Neural-network predictions for known or invented materials

With ML-DFT (r2SCAN), we obtain for Ta2GaP in P63/mmc, #194 an interband contribution to ε2 at 0.5 eV of 49.